Source of all values: a machine-learned model estimating the named method's output, not calculations or measurements. Some random noise has been added.

The ML-estimated HSE06 functional places the attachment energy (one extra neutral interstitial joining a neutral cluster, positive if bound) for an extra Hf atom between lattice sites attached to a monovacancy with one C substituted in its first shell in diamond-cubic Ge (Fd-3m) at 5.11 eV.
Our ML-estimated r2SCAN estimate of the best-site segregation energy for one Nb atom in an interstitial position at the interface of Si(110) with an overlayer of ZrSi2 (remark: an idealized interface) is about -1.71 eV.
Note on interstitial Pd at the interface between TaB and SiGe(110) (remark: an idealized interface): segregation energy (final minus initial energy as the dopant leaves the semiconductor interior for the best interface site) with ML-estimated r2SCAN is -1.4 eV.
For reference, the ML-estimated r2SCAN interfacial work of separation (both surfaces relaxed, impurity retained by the one that binds it more strongly) for the Mg(0001)/β-YF3-structured YF3(010) stack with 5.4e14 S atoms per square centimetre between the layers (remark: not checked against measurements) is 0.5 J/m².
What does ML-estimated r2SCAN give for the segregation energy per dopant atom of the Cl interstitial placed at the Ti-on-SiGe(110) interface (remark: an idealized interface)? -3.8 eV.
Question: For a Pt–Ni defect pair (Pt_{i}–Ni_{Ce}) in ceria (ceric oxide), what is the binding energy (neutral pair from neutral constituents, energy cost of separating the pair) in ML-estimated HSE06? Answer: about 3.7 eV.
Within ML-estimated HSE06, the association energy (isolated defects minus complex) for neutral pair from neutral constituents for Sb on O's site next to interstitial H in wurtzite ZnO (P63mc) comes to about 1.3 eV.
